Calculated results with some random noise added

alpha-Al2O3 (R-3c), Y on Al's site next to Y on Al's site by approximate HSE06 hybrid DFT => binding energy (positive if they attract) (Y_Al(0) + Y_Al(0) + e⁻ → Y_Al–Y_Al(-1)) 0.28 eV
zinc-blende InP (F-43m), C on P's site next to O on P's site by approximate HSE06 hybrid DFT => binding energy (positive if they attract) (C_P(-1) + O_P(+1) → C_P–O_P(0)) 0.59 eV
wurtzite GaN, Ca–F complex (Ca$_{Ga}$–F$_{N}$) by approximate HSE06 hybrid DFT => binding energy (positive if they attract) (Ca_Ga(-1) + F_N(0) → Ca_Ga–F_N(-1)) 0.75 eV
InGaZnO4 (P2/m), Al on Ga's site next to F on O's site, an ordered alloy by approximate HSE06 hybrid DFT => binding energy (positive if they attract) (Fermi level at the valence band's top) 0.11 eV
CuAu-I ordered InGaAs$_2$ (P$\bar{4}$m2), Be–Si complex (Be$_{Ga}$–Si$_{Ga}$), ordered alloy phase by approximate HSE06 hybrid DFT (remark: Be_Ga–Si_Ga(0) can rearrange into a lower defect) => binding energy (positive if they attract) (between neutral defects) 1.45 eV
cubic Y2O3 (Ia-3), Ge on Y's site next to Si on Y's site by approximate HSE06 hybrid DFT => transition level above valence band (+3/+2) 0.22 eV
hexagonal SiC (P6$_3$mc), interstitial F (F$_{i}$) diffusion, 4H, q = -1 by approximate r2SCAN meta-GGA => migration barrier (within the (0 0 1) plane) 2.43 eV
2H-WS2 (P63/mmc), N on S's site next to Ta on W's site by approximate HSE06 hybrid DFT => binding energy (positive if they attract) (N_S(0) + Ta_W(-1) + h⁺ → N_S–Ta_W(0)) 0.13 eV
Si-I, Au–In complex (Au$_{Si}$–In$_{Si}$) by approximate HSE06 hybrid DFT => binding energy (positive if they attract) (Fermi level at the valence band's top) 1.3 eV
zinc-blende SiGe, As–vacancy complex (As$_{Si}$–V$_{Ge}$), ordered alloy phase by approximate HSE06 hybrid DFT (remark: As_Si–v_Ge(0) can rearrange into a lower defect; As_Si–v_Ge(-1) can rearrange into a lower defect) => transition level above valence band (0/-1) 0.62 eV
wurtzite ZnO (P6$_3$mc), Li–vacancy complex (Li$_{Zn}$–V$_{Zn}$) by approximate HSE06 hybrid DFT (remark: Li_Zn probably holds its hole too weakly here) => binding energy (positive if they attract) (Li_Zn(-1) + v_Zn(-2) → Li_Zn–v_Zn(-3)) -1.16 eV
orthorhombic HfO$_2$ (Pca2$_1$), N–Sr complex (N$_{O}$–Sr$_{Hf}$) by approximate HSE06 hybrid DFT => transition level below conduction band (-1/-2) 3.27 eV
hexagonal MoS$_2$ (P6$_3$/mmc), interstitial Ge (Ge$_{i}$) diffusion, bulk 2H, q = +2 by approximate r2SCAN meta-GGA (remark: r2SCAN's barrier changed by -0.16 eV from the smaller supercell to the larger, so it may not be converged in the cell's size) => migration barrier (within the (0 0 1) plane) 1.05 eV
monoclinic HfZrO$_4$ (Pc), Sc–Si complex (Sc$_{Hf}$–Si$_{Hf}$), ordered alloy phase by approximate HSE06 hybrid DFT (remark: some electrons of Sc_Hf–Si_Hf(-3) may be the host's own; some electrons of Si_Hf(-2) may be the host's own) => binding energy (positive if they attract) (Sc_Hf(-1) + Si_Hf(-2) → Sc_Hf–Si_Hf(-3)) 0.05 eV
hafnon (HfSiO$_4$), La–H complex (La$_{Hf}$–H$_{i}$) by approximate HSE06 hybrid DFT => binding energy (positive if they attract) (La_Hf(0) + H_i(+1) → La_Hf–H_i(+1)) 0.09 eV
wurtzite AlN (P63mc), vacancy of Al next to a vacancy of N by approximate HSE06 hybrid DFT (remark: v_Al can rearrange into a lower defect) => binding energy (positive if they attract) (between neutral defects) 5.24 eV
rhombohedral LaAlO$_3$, Hf–Hf complex (Hf$_{Al}$–Hf$_{Al}$) by approximate HSE06 hybrid DFT (remark: the host may rearrange around Hf_Al–Hf_Al(0)) => binding energy (positive if they attract) (Hf_Al(+1) + Hf_Al(+1) + 2 e⁻ → Hf_Al–Hf_Al(0)) 0.67 eV
beta-Ga$_2$O$_3$, C–C complex (C$_{O}$–C$_{O}$) by approximate HSE06 hybrid DFT => binding energy (positive if they attract) (C_O(0) + C_O(+1) → C_O–C_O(+1)) 3.23 eV
beta-Si$_3$N$_4$ (P6$_3$/m), N-site C (C$_{N}$) by approximate HSE06 hybrid DFT => transition level above valence band (0/-1) 2.29 eV
hexagonal La$_2$O$_3$ (P$\bar{3}$m1), Ge–Si complex (Ge$_{La}$–Si$_{La}$) by approximate HSE06 hybrid DFT (remark: some electrons of Ge_La–Si_La(-4) may be the host's own; Ge_La–Si_La(-4) may not be converged; the host may rearrange around Ge_La–Si_La(-4)) => binding energy (positive if they attract) (Fermi level at the conduction band's bottom) -0.5 eV
α-quartz SiO2 (P3221), Zr on Si's site next to a vacancy of Si by approximate HSE06 hybrid DFT (remark: Zr_Si–v_Si can rearrange into a lower defect) => binding energy (positive if they attract) (between neutral defects) 2.71 eV
zinc-blende ZnSe, Cl–Cl complex (Cl$_{Se}$–Cl$_{Se}$) by approximate HSE06 hybrid DFT (remark: the host may rearrange around Cl_Se–Cl_Se(0)) => binding energy (positive if they attract) (Cl_Se(+1) + Cl_Se(+1) + 2 e⁻ → Cl_Se–Cl_Se(0)) 0.27 eV
cubic W (Im$\bar{3}$m), vacancy-mediated vanadium diffusion on the W sublattice, bcc by approximate r2SCAN meta-GGA => migration barrier (in all three dimensions) 1.85 eV
rhombohedral LiTaO$_3$ (R3c), interstitial Sn (Sn$_{i}$) diffusion, rhombohedral, q = +2 by approximate HSE06 hybrid DFT => migration barrier (in all three dimensions) 3.51 eV